Crystal, Symmetry, System, Theory, Remark, Result
Si10H17NO6, P21, -, ML-r2SCAN+rVV10, -, ΔH_f -0.75 eV atom⁻¹
Hf2Si/InAlAs2(001) contact, -, -, ML-r2SCAN with HSE06 band edges, this method failed a lab check, Schottky barrier to the conduction band 0.53 eV
NbCu2, "Immm, No. 71", (001) face, ML-GGA-PBEsol, -, work function Φ 4.84 eV
C9H10ClN3O, "P-1, No. 2", "(102) face, from the bulk band edges", ML-r2SCAN meta-GGA, -, E_vac − E_VBM 5.73 eV
magnesium boronitride, "P6_3/mmc, No. 194", "As at the N position (As(N)), at the allowed chemical potentials that minimize its formation energy", ML-r2SCAN with HSE06 band edges, further charges may be stable, energy of defect formation with the Fermi level at the gap centre 2.28 eV
SrRe2RhIrPd4, P2, (101) surface, ML-r2SCAN meta-GGA, -, work function Φ 3.74 eV
NbPd3Te, "Amm2, No. 38", (011) face, ML-RPBE, -, oxygen adsorption energy calculated with the RPBE functional -0.54 eV
Ru2PdPt, P2/m, -, ML-r2SCAN meta-GGA, -, modulus of rigidity 125 GPa